Ta2Ga2C [P63/mmc]
functional: ML-r2SCAN
density of states at the Fermi level: 0.264 per eV per atom

Sc$_9$TiCu$_2$Ge$_3$Ir$_2$ [Cmmm]
functional: ML-r2SCAN
density of states at the Fermi level: 0.468 per eV per atom

Ba3CaMg2 [P4mm]
functional: ML-r2SCAN
density of states at the Fermi level: 0.93 per eV per atom

SrDy4In2CuTe4 [P-42m]
functional: ML-r2SCAN+D4
density of states at the Fermi level: 0.342 per eV per atom